Surrogate-model predictions

Within estimated HSE06, beryllium at an interstitial site next to a tungsten substitutional on zirconium in baddeleyite (zirconia) (remark: shallow levels aren't counted) is found to have a (0/2+) CTL above the VBM of 4.2 eV.

Within ML-estimated HSE06, Be on Al's site next to interstitial Cl in theta-Al2O3 (C2/m) (remark: shallow levels aren't counted) is found to have a (-/0) CTL above the VBM of 3.27 eV.

Within ML-predicted HSE06, a scandium substitutional on silicon next to a bismuth substitutional on silicon in 4H-silicon carbide (remark: shallow levels aren't counted) is found to have a (2-/0) CTL above the VBM of 2.77 eV.

An indium substitutional on hafnium next to a carbon substitutional on hafnium in monoclinic hafnium oxide (P2₁/c) was studied in surrogate HSE06 (remark: shallow levels aren't counted), where its (5-/3-) CTL above the VBM equals 5.24 eV.

Within ML-estimated HSE06, Cl on As's site next to interstitial O in zinc-blende GaAs (F-43m) (remark: shallow levels aren't counted) is found to have a (0/2+) CTL above the VBM of 0.92 eV.

A magnesium substitutional on beryllium next to a magnesium substitutional on beryllium in wurtzite beryllium oxide (P6₃mc) was studied in surrogate HSE06 (remark: shallow levels aren't counted), where its (2-/0) CTL above the VBM equals 8.58 eV.

Within ML-predicted HSE06, a sodium substitutional on zirconium next to a beryllium substitutional on hafnium in HfZrO₄ (HZO) (Pc) (an ordered alloy) (remark: shallow levels aren't counted) is found to have a (0/+) CTL above the VBM of 0.78 eV.

A tellurium substitutional on oxygen next to a beryllium substitutional on silicon in zircon-type hafnium silicate was studied in surrogate HSE06 (remark: shallow levels aren't counted), where its (-/0) CTL above the VBM equals 3.24 eV.

Within ML-predicted HSE06, a gallium-site vacancy next to a sulfur substitutional on nitrogen in GaN (gallium nitride) (remark: shallow levels aren't counted) is found to have a (0/+) CTL above the VBM of 1.01 eV.

A rhenium substitutional on magnesium next to an iron substitutional on magnesium in MgO (magnesium oxide) was studied in ML-predicted HSE06 (remark: shallow levels aren't counted), where its (3+/4+) CTL above the VBM equals 1.52 eV.

A copper substitutional on gallium next to a cadmium substitutional on gallium in beta-gallium oxide (C2/m) was studied in ML-estimated HSE06 (remark: shallow levels aren't counted), where its (-/0) CTL above the VBM equals 1.21 eV.

Interstitial N next to interstitial O in diamond-cubic Ge (Fd-3m) was studied in ML-estimated HSE06 (remark: shallow levels aren't counted), where its (0/+) CTL above the VBM equals 0.61 eV.

A sulfur substitutional on oxygen next to a molybdenum substitutional on germanium in α-quartz germanium dioxide (P3₁21) was studied in surrogate HSE06 (remark: shallow levels aren't counted), where its (2+/3+) CTL above the VBM equals 0.21 eV.

Iron at an interstitial site next to a calcium substitutional on aluminum in rhombohedral perovskite lanthanum aluminate was studied in surrogate HSE06 (remark: shallow levels aren't counted), where its (0/+) CTL above the VBM equals 2.39 eV.

Within ML-HSE06, silicon on the nitrogen site next to a beryllium substitutional on silicon in beta-silicon nitride (remark: shallow levels aren't counted) is found to have a (0/+) CTL above the VBM of 2.53 eV.

Within ML-estimated HSE06, an oxygen-site vacancy next to a lutetium substitutional on indium in InGaZnO₄ (IGZO) (P2/m) (an ordered alloy) (remark: shallow levels aren't counted) is found to have a (0/2+) CTL above the VBM of 2.62 eV.

Within surrogate HSE06, an oxygen-site vacancy next to an arsenic substitutional on oxygen in rutile (titanium dioxide) (remark: shallow levels aren't counted) is found to have a (3+/5+) CTL above the VBM of 1.74 eV.

Manganese at an interstitial site next to chlorine at an interstitial site in Si (silicon) was studied in ML-estimated HSE06 (remark: shallow levels aren't counted), where its (+/2+) CTL above the VBM equals 0.51 eV.

An oxygen interstitial next to a zinc substitutional on lanthanum in hexagonal lanthanum oxide (P-3m1) was studied in surrogate HSE06 (remark: shallow levels aren't counted), where its (-/0) CTL above the VBM equals 1.15 eV.

An arsenic-site vacancy next to a sodium substitutional on boron in c-boron arsenide was studied in ML-estimated HSE06 (remark: shallow levels aren't counted), where its (0/+) CTL above the VBM equals 0.32 eV.

Within ML-HSE06, an antimony substitutional on gallium next to an iodine substitutional on phosphorus in GaP (gallium phosphide) (remark: shallow levels aren't counted) is found to have a (2+/4+) CTL above the VBM of 0.18 eV.

Hf on W's site next to interstitial Ni in 2H-WSe2 (P63/mmc) was studied in ML-estimated HSE06 (remark: shallow levels aren't counted), where its (-/0) CTL above the VBM equals 0.34 eV.

Within estimated HSE06, Li on Si's site next to Mg on Si's site in α-quartz SiO2 (P3221) (remark: shallow levels aren't counted) is found to have a (5-/4-) CTL above the VBM of 5.62 eV.

Sr on Mo's site next to a vacancy of Mo in 2H-MoS2 (P63/mmc) was studied in ML-HSE06 (remark: shallow levels aren't counted), where its (3-/2-) CTL above the VBM equals 1.41 eV.

Within estimated HSE06, Be on B's site next to Hf on B's site in h-BN (P63/mmc) (remark: shallow levels aren't counted) is found to have a (0/+) CTL above the VBM of 0.38 eV.

Within estimated HSE06, vanadium at an interstitial site next to a boron substitutional on aluminum in AlN (aluminum nitride) (remark: shallow levels aren't counted) is found to have a (0/+) CTL above the VBM of 4.32 eV.

A phosphorus interstitial next to a gallium substitutional on indium in InP (indium phosphide) was studied in estimated HSE06 (remark: shallow levels aren't counted), where its (0/+) CTL above the VBM equals 1 eV.

Within surrogate HSE06, F on Sb's site next to interstitial Mn in zinc-blende GaSb (F-43m) (remark: shallow levels aren't counted) is found to have a (0/+) CTL above the VBM of 0.25 eV.

Within surrogate HSE06, iron at an interstitial site next to substitutional nitrogen in C (carbon) (Fd-3m) (remark: shallow levels aren't counted) is found to have a (+/2+) CTL above the VBM of 0.69 eV.

A sodium substitutional on indium next to a magnesium substitutional on indium in bixbyite indium oxide (Ia-3) was studied in estimated HSE06 (remark: shallow levels aren't counted), where its (2-/-) CTL above the VBM equals 1.55 eV.

A nitrogen substitutional on oxygen next to a carbon substitutional on oxygen in ZnO (zinc oxide) was studied in ML-predicted HSE06 (remark: shallow levels aren't counted), where its (+/3+) CTL above the VBM equals 1.24 eV.

Within ML-estimated HSE06, manganese at an interstitial site next to a calcium substitutional on silicon in sinoite (disilicon dinitride oxide) (remark: shallow levels aren't counted) is found to have a (+/2+) CTL above the VBM of 0.94 eV.